# Learned estimates of DFT results for materials that may not exist (not calculations)

According to ML-DFT (r2SCAN), Nb5MoGa2 (P-4m2) has a highest plasma frequency of 3.71 eV. At the ML-DFT (r2SCAN) level, Mg3Si6Ni8Ag12Au9 (P21/c) shows a highest plasma frequency of 4.65 eV. According to ML-DFT (r2SCAN), Fe2Pd3Cu (P4/mmm) has a highest plasma frequency of 6.59 eV. According to ML-DFT (r2SCAN), Ti2In9Sn (P4/mmm) has a highest plasma frequency of 4.28 eV. At the ML-DFT (r2SCAN) level, Pd8CuAu3 (P1) shows a highest plasma frequency of 4.45 eV. According to ML-DFT (r2SCAN), Sr2PdAu7 (P-4m2) has a highest plasma frequency of 4.47 eV. According to ML-DFT (r2SCAN), NbMoGaC (P-3m1) has a highest plasma frequency of 5.36 eV. At the ML-DFT (r2SCAN) level, Zn3Cu2GeO5 (Pm) shows a highest plasma frequency of 2.39 eV. At the ML-DFT (r2SCAN) level, Hf4ZnC3 (P6_3/mmc) shows a highest plasma frequency of 3.93 eV. According to ML-r²SCAN+rVV10, NbTeS (P21/m) has a highest plasma frequency of 3.98 eV. According to ML-r²SCAN+rVV10, Cs4NaU3Se8 (R-3m) has a highest plasma frequency of 0.43 eV. According to ML-DFT (r2SCAN), Ce2Pd9Sb3 (Cmcm) has a highest plasma frequency of 2.92 eV. At the ML-DFT (r2SCAN) level, Y2GaGe (Amm2) shows a highest plasma frequency of 4.73 eV. According to ML-DFT (r2SCAN), Y8Ni2GeIr2Rh7 (P4/mmm) has a highest plasma frequency of 3.82 eV. At the ML-DFT (r2SCAN) level, ThOs2Ge2 (I4/mmm) shows a highest plasma frequency of 5.60 eV. According to ML-DFT (r2SCAN), La8PtSn2 (C2/m) has a highest plasma frequency of 2.14 eV. According to ML-DFT (r2SCAN), Nd2SbO2 (I4/mmm) has a highest plasma frequency of 5.56 eV. At the ML-DFT (r2SCAN) level, Tl10V2Pd39Pt9 (P4/mmm) shows a highest plasma frequency of 3.16 eV. At the ML-DFT (r2SCAN) level, Zr4TaPt5 (P4/mmm) shows a highest plasma frequency of 6.17 eV. At the ML-r²SCAN+rVV10 level, MgTaTe4 (C2/m) shows a highest plasma frequency of 3.84 eV. According to ML-DFT (r2SCAN), Fe5SnPt3Rh2Au (Pmmm) has a highest plasma frequency of 5.09 eV. According to ML-DFT (r2SCAN), Ir3Zn2Co (Cmmm) has a highest plasma frequency of 5.58 eV. According to ML-DFT (r2SCAN), Ni5Pt2Au (I4/mmm) has a highest plasma frequency of 6.02 eV. At the ML-DFT (r2SCAN) level, CaMg9Ir2 (I41/amd) shows a highest plasma frequency of 3.24 eV. According to ML-DFT (r2SCAN), Ni8AuOs2 (C2/m) has a highest plasma frequency of 3.28 eV. At the ML-DFT (r2SCAN) level, Nb2In2Sn10PtRh (P4/mmm) shows a highest plasma frequency of 3.46 eV. At the ML-DFT (r2SCAN) level, Ra3Mg21Ga16 (Fdd2) shows a highest plasma frequency of 3.81 eV. At the ML-DFT (r2SCAN) level, Sc7Cu2Ni5Pt7Rh3 (R3) shows a highest plasma frequency of 3.12 eV. According to ML-DFT (r2SCAN), Pd3BiSb2 (P2_1/m) has a highest plasma frequency of 5.04 eV. At the ML-DFT (r2SCAN) level, Ru2CoC (P63/mmc) shows a highest plasma frequency of 4.84 eV. At the ML-DFT (r2SCAN) level, Sr3PtAl3Ge2 (P-62m) shows a highest plasma frequency of 3.15 eV. According to ML-DFT (r2SCAN), Ba3Ni2Zn4 (C2/m) has a highest plasma frequency of 3.61 eV.